Estimates for ideal, clean interfaces

estimated r2SCAN+rVV10 gives the Ni5Ge3(100)/TbMg(110) interface a work of separation of 3.06 J/m2.